Crystal & Theory & Unrelaxed work of separation [J/m²] \\
\hline
Al (100)–monolayer PtS2 interface & ML-r2SCAN+rVV10 & 0.8 \\
monolayer PbI2 on Au(100) & ML-r2SCAN+rVV10 & 0.4 \\
Sn (100)–monolayer BiOCl interface & ML-r2SCAN+rVV10 & 0.3 \\
graphite–monolayer phosphorene interface & ML-r2SCAN+rVV10 & 0.3 \\
Ag (100)–monolayer GeS interface & ML-r2SCAN+rVV10 & 0.8 \\
Ag (111)–monolayer PdS2 interface & ML-r2SCAN+rVV10 & 0.8 \\
monolayer BiOCl on Cd(0001) & ML-r2SCAN+rVV10 & 0.3 \\
monolayer GaTe on Bi(01-12) & ML-r2SCAN+rVV10 & 0.3 \\
AuIn2 (111)–monolayer BiOBr interface & ML-r2SCAN+rVV10 & 0.3 \\
VN (100)–monolayer ZrSe2 interface & ML-r2SCAN+rVV10 & 0.7 \\
monolayer MoTe2 on Ni(110) & ML-r2SCAN+rVV10 & 1.5 \\
monolayer MoTe2 on NbS2 & ML-r2SCAN+rVV10 & 0.4 \\
monolayer ZrSe2 on TiN(100) & ML-r2SCAN+rVV10 & 1.0 \\
RhTe2–monolayer Sb2Te3 interface & ML-r2SCAN+rVV10 & 0.4 \\
Al (100)–monolayer HfSe2 interface & ML-r2SCAN+rVV10 & 0.4 \\
Os (10-10)–monolayer SnSe interface & ML-r2SCAN+rVV10 & 3.3 \\
IrTe2–monolayer WSe2 interface & ML-r2SCAN+rVV10 & 0.3 \\
Pt (100)–monolayer InSe interface & ML-r2SCAN+rVV10 & 1.4 \\
Pb (111)–monolayer Bi2Te3 interface & ML-r2SCAN+rVV10 & 0.4 \\
monolayer GaSe on ZrN(100) & ML-r2SCAN+rVV10 & 1.2 \\
TaN (110)–monolayer GeS interface & ML-r2SCAN+rVV10 & 4.0 \\
Co (0001)–monolayer ZrSe3 interface & ML-r2SCAN+rVV10 & 1.9 \\
Ta (100)–monolayer BiOI interface & ML-r2SCAN+rVV10 & 1.1 \\
monolayer ZrS2 on Mo(110) & ML-r2SCAN+rVV10 & 2.5 \\